Approximate values from a learned model for materials that may not exist

With ML-r2SCAN+rVV10 with HSE06 band edges, we obtain for NaBr(110) on an AlF₃(101̄4) substrate a valence band offset (NaBr relative to AlF₃) of 4.73 eV. Calculations on BaO(100) on a Cu₂ZnSnS₄(001) substrate, fit 3 with ML-r2SCAN+rVV10 with HSE06 band edges yield a valence band offset (BaO relative to Cu₂ZnSnS₄) of -1.10 eV. Calculations on MgI₂(0001) on a Nb₂O₅(100) substrate with ML-r2SCAN+rVV10 with HSE06 band edges yield a valence band offset (MgI₂ relative to Nb₂O₅) of 1.98 eV. With ML-r2SCAN+rVV10 with HSE06 band edges, we obtain for perovskite CaSnO₃(100) on a Si₃Ge(112) [diamond structure (110)] substrate a valence band offset (CaSnO₃ relative to Si₃Ge) of -3.77 eV. With ML-r2SCAN+rVV10 with HSE06 band edges, we obtain for GaSb(110) on a BaPdS₂(110) substrate, fit 2 a valence band offset (GaSb relative to BaPdS₂) of 0.98 eV. Calculations on F-43m ZnTe(110) on P63mc CuI(10-10) with ML-r2SCAN+rVV10 with HSE06 band edges yield a valence band offset (ZnTe relative to CuI) of -0.05 eV. Calculations on MgSe(100) on a MnTe(101̄2) substrate with ML-r2SCAN+rVV10 with HSE06 band edges yield a valence band offset (MgSe relative to MnTe) of -1.41 eV. Calculations on 4H SiC(11-20) on Pm-3m TlCl(110), fit 2 with ML-r2SCAN+rVV10 with HSE06 band edges yield a valence band offset (SiC relative to TlCl) of 0.68 eV. With ML-r2SCAN+rVV10 with HSE06 band edges, we obtain for Fm-3m KF(100) on R-3m GeSb2Te4(0001) a valence band offset (KF relative to GeSb₂Te₄) of -3.35 eV. With ML-r2SCAN+rVV10 with HSE06 band edges, we obtain for K₃P(101̄0) on a hexagonal MoTe₂(0001) substrate a valence band offset (K₃P relative to MoTe₂) of 0.66 eV. Calculations on Ga₂Te₅(101) on a Rb₂S(110) substrate with ML-r2SCAN+rVV10 with HSE06 band edges yield a valence band offset (Ga₂Te₅ relative to Rb₂S) of 0.65 eV. Calculations on Xe(100) on an Ag₂BaSnSe₄(001) substrate with ML-r2SCAN+rVV10 with HSE06 band edges yield a valence band offset (Xe relative to Ag₂BaSnSe₄) of -3.38 eV. Calculations on Mg₄Ta₂O₉(0001) on a Mg₃Sb₂(101̄1) substrate with ML-r2SCAN+rVV10 with HSE06 band edges yield a valence band offset (Mg₄Ta₂O₉ relative to Mg₃Sb₂) of -4.55 eV. Calculations on Pbcn MgTe2O5(001) on F-43m BN(110) with ML-r2SCAN+rVV10 with HSE06 band edges yield a valence band offset (MgTe₂O₅ relative to BN) of 1.79 eV. With ML-r2SCAN+rVV10 with HSE06 band edges, we obtain for Ag₂SiO₃(001) on a SrO₂(001) substrate a valence band offset (Ag₂SiO₃ relative to SrO₂) of 0.60 eV. Calculations on F-43m BAs(111)B on Fd-3m Si(111) with ML-r2SCAN+rVV10 with HSE06 band edges yield a valence band offset (BAs relative to Si) of 0.24 eV. With ML-r2SCAN+rVV10 with HSE06 band edges, we obtain for RbF(100) on a MgAl₂Se₄(0001) substrate a valence band offset (RbF relative to MgAl₂Se₄) of -2.29 eV. Calculations on ilmenite-type CaSnO₃(0001) on an InSiTe₃(0001) substrate with ML-r2SCAN+rVV10 with HSE06 band edges yield a valence band offset (CaSnO₃ relative to InSiTe₃) of -0.69 eV. With ML-r2SCAN+rVV10 with HSE06 band edges, we obtain for P-3m1 MgI2(01-11) on Cmc21 BaZnF4(110) a valence band offset (MgI₂ relative to BaZnF₄) of 3.01 eV. With ML-r2SCAN+rVV10 with HSE06 band edges, we obtain for LaBO₃(101) on an AlSb(100) substrate a valence band offset (LaBO₃ relative to AlSb) of -3.99 eV. Calculations on NaBr(100) on a CaMg₂As₂(0001) substrate with ML-r2SCAN+rVV10 with HSE06 band edges yield a valence band offset (NaBr relative to CaMg₂As₂) of -3.52 eV. Calculations on SnSe(100) [Pnma] on a cubic ZnS(110) substrate with ML-r2SCAN+rVV10 with HSE06 band edges yield a valence band offset (SnSe relative to ZnS) of 1.57 eV. With ML-r2SCAN+rVV10 with HSE06 band edges, we obtain for P-3m1 CaMg2Bi2(0001) on R-3m Bi2Se3(0001) a valence band offset (CaMg₂Bi₂ relative to Bi₂Se₃) of 1.72 eV. Calculations on Ba₃As₂O₈(011̄2) on a GaP(110) substrate with ML-r2SCAN+rVV10 with HSE06 band edges yield a valence band offset (Ba₃As₂O₈ relative to GaP) of -3.28 eV.